ML-r²SCAN predicts that CaSrMg4Pt2 (space group Amm2) has a mean acoustic wave velocity of 2.4 km/s.

ML-GGA-PBEsol predicts that CoPtIr2 (space group Fm-3m) has a spontaneous magnetization of 0.06 T.

ML-r²SCAN predicts that orthorhombic Sr$_{5}$Ge$_{2}$N$_{6}$ (space group Pbam) has a shear wave velocity of 2.9 km/s.

ML-r2SCAN+U predicts that Li12CoSO6 (space group Pnma) has a cell volume per atom of 9.3 Å³ per atom.

ML-r²SCAN gives cubic Y$_{15}$Rh (space group Pm$\bar{3}$m) a Pugh's ductility index (B/G) of 1.9.

ML-r2SCAN shifted to the HSE06 gap predicts that trigonal Ba$_{2}$Sr$_{3}$CaMg$_{2}$Si$_{4}$O$_{16}$ (space group P3m1) has a predicted blueshift of the absorption onset from the bandgap of 0.34 eV.

ML-HSE06 + spin-orbit coupling gives In0.375Al0.625As0.625P0.375/Al0.6875Ga0.3125As on AlP0.625Sb0.375(001) a predicted band gap E$_{g}$ of Al$_{0.6875}$Ga$_{0.3125}$As of 1.9 eV.

ML-r²SCAN predicts that monoclinic Sr$_{2}$Ga$_{2}$Sn$_{3}$ (space group C2/m) has an ε″ (interband, 1 eV) of 31.